TmNiIn (space group P$\bar{6}$2m) was studied in ML-r2SCAN, where its intrinsic resistivity at 300 K equals 39.7 μΩ cm. Within ML-r2SCAN, Cr$_{2}$In$_{2}$C (space group P$\bar{4}$2$_{1}$m) is found to have a heat of formation of 0.05 eV/atom. Within ML-r2SCAN, LiCr$_{6}$S$_{8}$ (space group R$\bar{3}$) is found to have an estimated energy band gap of 0.00 eV. CuIn$_{3}$Se$_{5}$ (space group P2$_{1}$) was studied in ML-r²SCAN+rVV10, where its average electron effective mass equals 0.112 m₀.